Estimated by a model fitted to DFT

rutile RuO2(100) deposited on orthorhombic MgB4(101)
functional: estimated r2SCAN+rVV10
remark: this method failed a lab check: work of separation
W_sep: 2.8 J m-2

I4/mcm Nb5Si3(100) on P-6m2 LiPd(10-10)
functional: estimated r2SCAN+rVV10
W_sep: 3.3 J m-2

P6/mmm MgB2(0001) on Pm-3m NbIr3(111)
functional: estimated r2SCAN+rVV10
W_sep: 5.7 J m-2

cubic SrHg(100) deposited on orthorhombic CoAsS(010)
functional: estimated r2SCAN+rVV10
remark: this method failed a lab check: work of separation
W_sep: 2 J m-2